These calculated values have been blurred a little, so none is exact

We ran approximate HSE06 on carbon at an oxygen site next to yttrium on the hafnium site in HfO2 [Pca21] (remark: the host may rearrange around C_O–Y_Hf(+5); C_O–Y_Hf(+5) may not be converged; the host may rearrange around C_O–Y_Hf(+3)) and found that its transition level above valence band (+5/+3) is 3 eV.